Surrogate-model predictions for materials that may not exist (not first-principles results):

ML-r2SCAN with spin–orbit coupling gives Rb2Hg2Te2S (C2/m) a conduction-band spin-splitting constant α of 0.000 eV Å.
ML-r2SCAN with spin–orbit coupling gives MgScAlSe4 (I-4) a conduction-band spin-splitting constant α of 0.054 eV Å.
ML-r2SCAN with spin–orbit coupling predicts that Cd2MgBr6 (P-31m) has a conduction-band spin-splitting constant α of 0.000 eV Å.
ML-r2SCAN with spin–orbit coupling predicts that C12O8Cl2GeN2 (C2/c) has a conduction-band spin-splitting constant α of 0.000 eV Å.
ML-r2SCAN with spin–orbit coupling predicts that Zn2Ti3O8 (P31c) has a conduction-band spin-splitting constant α of 0.039 eV Å.
ML-r2SCAN with spin–orbit coupling gives CeNI (P4/nmm) a conduction-band spin-splitting constant α of 0.000 eV Å.
ML-r2SCAN with spin–orbit coupling gives Ba2Al2Se5 (C2/c) a conduction-band spin-splitting constant α of 0.000 eV Å.
ML-r2SCAN with spin–orbit coupling gives C26H38N2 (P-1) a conduction-band spin-splitting constant α of 0.000 eV Å.
ML-r2SCAN with spin–orbit coupling gives Ba2NbN3 (C2/c) a conduction-band spin-splitting constant α of 0.000 eV Å.
ML-r2SCAN with spin–orbit coupling gives O (Pa-3) a conduction-band spin-splitting constant α of 0.000 eV Å.
ML-r2SCAN with spin–orbit coupling predicts that Li4Al3NbO8 (P63/mmc) has a conduction-band spin-splitting constant α of 0.000 eV Å.
ML-r2SCAN with spin–orbit coupling predicts that Pt4Pb6Br4Cl6O5 (Ibam) has a conduction-band spin-splitting constant α of 0.000 eV Å.